{"compound": "I-42d AgInSe2(110) on F-43m BeSe(110)", "method": "ML-r2SCAN+rVV10", "remark": "this method failed a lab check", "work per unit area to separate the interface into two free surfaces [J m⁻²]": 0.37}
{"compound": "amorphous tantalum barium zirconium oxide (Ta0.87Ba0.07Zr0.06O2.365)", "method": "ML-r2SCAN meta-GGA", "remark": "a learned potential made the glass", "total dielectric constant (electronic + ionic)": 19.1}
{"compound": "Ca2MgS3", "space_group": "Pnma", "method": "ML-r2SCAN+rVV10", "electron band mass [m0]": 0.53}
{"compound": "Ca3Pb2O7(010)", "space_group": "Cmc2_1, orthorhombic", "method": "ML-r2SCAN meta-GGA", "surface energy γ [J m⁻²]": 1.00}
{"compound": "Mg8TiSn7N16", "space_group": "Pmc2_1, orthorhombic", "system": "titanium-site aluminum", "method": "ML-DD-RSH-CAM", "remark": "further charges may be stable", "(−/0) CTL above the VBM [eV]": 1.13}
{"compound": "NbB(010)–Tl(0001) interface", "method": "ML-r2SCAN+rVV10", "remark": "this method failed a lab check", "reversible work per unit area to separate the interface into two free surfaces [J m⁻²]": 2.22}
{"compound": "LiY2Zn16", "space_group": "R3m", "method": "ML-PBEsol + SOC", "ρ(300 K) [μΩ·cm]": 21.5}
{"compound": "Zn2InPS2", "space_group": "P3m1", "method": "ML-HSE06 hybrid DFT", "estimated band gap Eg [eV]": 2.08}
{"compound": "Fd-3m C(100) covered by Pm-3m PbTiO3(100), fit 2", "method": "ML-r2SCAN+rVV10", "remark": "this method failed a lab check", "work per unit area to separate the interface into two free surfaces [J m⁻²]": 2.93}
{"compound": "Mg2BeN2", "space_group": "R-3m, rhombohedral", "system": "antisite beryllium on the nitrogen sublattice, in the growth limit that most favours this defect", "method": "ML-r2SCAN with HSE06 band edges", "remark": "further charges may be stable", "midgap formation energy [eV]": 3.02}
{"compound": "P2/c ZnMoO4(010) covered by Fm-3m RbBr(100)", "method": "ML-r2SCAN+rVV10", "remark": "this method failed a lab check", "work per unit area to separate the interface into two free surfaces [J m⁻²]": 0.38}
{"compound": "SnBiTe3", "space_group": "R-3", "system": "(3-2-12) surface", "method": "ML-r2SCAN meta-GGA", "IP [eV]": 4.99}